the Al0.25In0.75As–Al0.375In0.625As heterointerface grown on InP(001) was studied in ML-HSE06 with spin–orbit coupling (remark: this method failed a lab check), where its VBO (In0.75Al0.25As − In0.625Al0.375As) equals 0.10 eV.